Within ML-r2SCAN+rVV10, a-Se₀.₄₈S₀.₂₇Ga₀.₁₅Ge₀.₁ (remark: a learned potential made the glass) is found to have an E_form of -0.26 eV per atom.
a-SiO₂/a-HfO₂ (oxide layer: 75% Ga + 25% In) was studied in ML-DFT (r2SCAN) (remark: a learned potential made the glass; this method failed a lab check; the HfO2 is largely crystalline), where its shift in threshold voltage equals 0.047 V.
Within ML-DFT (r2SCAN), ErGa2 on Si(001) is found to have an interface energy of 0.73 J m⁻².
Within ML-HSE06+SOC, the In₀.₁₈₇₅Al₀.₁₂₅Ga₀.₆₈₇₅As₀.₇₅P₀.₂₅/In₀.₈₁₂₅Al₀.₁₈₇₅P heterojunction on a (110) GaAs₀.₅₆₂₅Sb₀.₄₃₇₅ substrate (remark: this method failed a lab check) is found to have a conduction-band offset (second layer minus the first layer) of 0.29 eV.
CuZn(110) on Mo-ended Mo3Si(110) (A15 structure) was studied in ML-r2SCAN+rVV10 (remark: this method failed a lab check), where its work of separation equals 3.67 J m⁻².
Within ML-r2SCAN+rVV10 with HSE06 band edges, the interface between Zn (0001) and La₂SiO₅ (100) is found to have a φ_Bn of 2.53 eV.
Within ML-DFT (r2SCAN), Mg₃CdS₄ [#121] is found to have an enthalpy of formation of -1.43 eV per atom.
Within ML-DFT (r2SCAN), the neutral N vacancy (VN) in La₂Co₂Ga₂N [#12] (N-rich growth conditions) is found to have an energy of formation of 2.80 eV.
Within ML-r2SCAN+U, ZnMn2WO6 [R3] (remark: without LO-TO splitting) is found to have a highest-frequency Γ mode without LO–TO splitting of 797 1/cm.
Within ML-r2SCAN+rVV10, SbAs3Se6 [P21] is found to have a bulk modulus of 18.4 GPa.
Within ML-evGW0, NaCs₁₅O₈ [#216] is found to have a predicted electronic band gap of 2.81 eV.
LiV₃Os₄ [#141] was studied in ML-DFT (r2SCAN), where its shear elastic modulus equals 142 GPa.
Within ML-r2SCAN+rVV10, Sr₂AuS₃ [#71] is found to have a plasma energy ħω_p of 3.16 eV.
Within ML-hybrid DFT (HSE06), the (121) surface of BaGa2As2 [P21/c] (from the bulk band edges) is found to have an ionization energy of 4.17 eV.
Within ML-DFT (r2SCAN), CaZr in contact with amorphous SiO₂ (remark: a learned potential made the glass; this method failed a lab check) is found to have an eWF of 3.00 eV.
Within ML-DFT (r2SCAN), amorphous SiO2/HfO2 with an oxide layer of 75% Be and 25% Ce (remark: a learned potential made the glass; this method failed a lab check; the HfO2 is largely crystalline) is found to have a shift in threshold voltage of -0.150 V.
The (0001) surface plane of Zn₂CoSb₆ [#164] was studied in ML-r2SCAN+rVV10, where its E_surf equals 0.42 J m⁻².
AgBaH₃ [#221] (300 K) was studied in ML-DFT (r2SCAN), where its isotopically pure κ_ph equals 4.5 W/(m·K).
a ZrAg/Ge (001) stack was studied in ML-DFT (r2SCAN), where its interface energy equals -0.78 J m⁻².
Within ML-r2SCAN+rVV10, amorphous Ga30In27S43 (remark: a learned potential made the glass) is found to have a modulus of elasticity in tension of 52.5 GPa.
Within ML-DFT (r2SCAN), Mg₄Al₆O₁₃ [#217] (temperature: 300) is found to have a r2SCAN-BTE orientationally averaged lattice thermal conductivity at 300 K in the isotopically pure limit of 18.7 W/(m·K).
Within ML-DFT (r2SCAN), Y₂Zr₄O₁₁ [#8] is found to have an ε_s of 23.2.
La6Cu3Si6Ir6Ru2 [I-43m] was studied in ML-DFT (r2SCAN), where its plasma energy ħω_p equals 1.88 eV.
Within an ML model of a dielectric-dependent hybrid+SOC, the K₀.₅Ag₀.₅NbO₃/YInO₃ heterojunction on a (001) K₀.₅Ag₀.₅NbO₃ substrate (remark: this method failed a lab check) is found to have a valence-band offset (first layer minus the second layer) of 0.28 eV.
the Im3̄m W (110)/Fm3̄m ScN (100) interface was studied in ML-r2SCAN+rVV10 (remark: this method failed a lab check), where its work of separation equals 2.41 J m⁻².
the In₀.₀₆₂₅Ga₀.₉₃₇₅N/Al₀.₀₆₂₅Ga₀.₉₃₇₅N heterojunction on a (0001) ZnO substrate was studied in ML-HSE06+SOC (remark: this method failed a lab check), where its conduction-band offset (second layer minus the first layer) equals 0.21 eV.
CaMg3GeN4 [Pnma] was studied in ML-hybrid DFT (HSE06), where its enthalpy of formation equals -0.71 eV per atom.
V₂AgHgOF₉ [#15] was studied in ML-r2SCAN+U, where its bulk modulus equals 33.0 GPa.
Within ML-r2SCAN+rVV10, La₂Sn₂S₅ [#164] is found to have a conduction-band effective mass of 0.56 m₀.
Mn on Sr's site in Sr3B2S6 [C2/c] was studied in ML-hybrid DFT (HSE06) (remark: further charges may be stable), where its ε(+/0) − E_v equals 0.23 eV.
amorphous Al81Si17Hf2 oxide was studied in ML-r2SCAN+rVV10 (remark: a learned potential made the glass), where its dens. equals 3.20 g/cc.
P43212 Cu2S(100) on F-43m GaAs(110) was studied in ML-r2SCAN+rVV10 with HSE06 band edges, where its valence-band offset (film minus the substrate) equals -0.41 eV.